Machine-learning estimates for materials that may not exist

Hf3Ti3Zn2Ru4O18 (P63/mmc), at 300 K | ML-DFT (r2SCAN) | anharmonic linewidth/frequency (heat-capacity-weighted, %) 2.11
Li2Ca2ThWS8 (P2/m), at 300 K | ML-DFT (r2SCAN) | anharmonic linewidth/frequency (heat-capacity-weighted, %) 4.03
monoclinic TlV5S8 (Cm), at 300 K | ML-DFT (r2SCAN) | anharmonic linewidth/frequency (heat-capacity-weighted, %) 1.93
triclinic Y4NbAsO11 (P-1), at 300 K | ML-r2SCAN+U | anharmonic linewidth/frequency (heat-capacity-weighted, %) 2.45
cubic K4Li2Se3 (Fm-3m), at 300 K | ML-r2SCAN+rVV10 | anharmonic linewidth/frequency (heat-capacity-weighted, %) 2.74
BeHfN2 (P3m1), at 300 K | ML-DFT (r2SCAN) | anharmonic linewidth/frequency (heat-capacity-weighted, %) 2.67
KCeO4 (Pbcn), at 300 K | ML-r2SCAN+rVV10 | anharmonic linewidth/frequency (heat-capacity-weighted, %) 4.13
monoclinic MgH2Se2O8 (P21/c), at 300 K | ML-DFT (r2SCAN) | anharmonic linewidth/frequency (heat-capacity-weighted, %) 5.37
Bi4Y4O11 (P1), at 300 K | ML-DFT (r2SCAN) | anharmonic linewidth/frequency (heat-capacity-weighted, %) 4.03
orthorhombic LiHgCl3 (Cmc21), at 300 K | ML-r2SCAN+rVV10 | anharmonic linewidth/frequency (heat-capacity-weighted, %) 7.90
CuAlTeSe (Cc), at 300 K | ML-DFT (r2SCAN) | anharmonic linewidth/frequency (heat-capacity-weighted, %) 1.69
orthorhombic Ba5As4 (Cmce), at 300 K | ML-r2SCAN+rVV10 | anharmonic linewidth/frequency (heat-capacity-weighted, %) 2.61
rhombohedral LiSr3SbO6 (R-3c), at 300 K | ML-DFT (r2SCAN) | anharmonic linewidth/frequency (heat-capacity-weighted, %) 4.86
MnZrTeO6 (P-31c), at 300 K | ML-r2SCAN+U | anharmonic linewidth/frequency (heat-capacity-weighted, %) 2.09
monoclinic Sr2GaSnP (P21/m), at 300 K | ML-r2SCAN+rVV10 | anharmonic linewidth/frequency (heat-capacity-weighted, %) 1.50
orthorhombic Ga5P3Te2S (Pmm2), at 300 K | ML-DFT (r2SCAN) | anharmonic linewidth/frequency (heat-capacity-weighted, %) 0.63